| formula | space group | system | functional | remark | result |
|---|---|---|---|---|---|
| Na (110) bonded to rutile-structured TiO₂ (101) | - | - | ML-r2SCAN+rVV10 | this method failed a lab check | interface separation energy 1.19 J/m2 |
| tetragonal InBi₂CuO₂Se₂ | P4̄m2 | - | ML-r²SCAN | - | m_h 0.90 m₀ |
| Si₁₋ₓGeₓ (x = 0.59375)/Si₁₋ₓGeₓ (x = 0.25) heterostructure on Ge₀.₉Sn₀.₁(001) | - | - | ML-HSE06+SOC | this method failed a lab check | barrier height for holes going from Si₀.₄₀₆₂₅Ge₀.₅₉₃₇₅ to Si₀.₇₅Ge₀.₂₅ 0.15 eV |
| orthorhombic TiRhSi | Pnma | paired Rh-on-Ti and Ti-on-Rh antisites, charge: 0 | ML-r²SCAN | - | swap energy ΔE_swap for two nearby atoms 1.52 eV |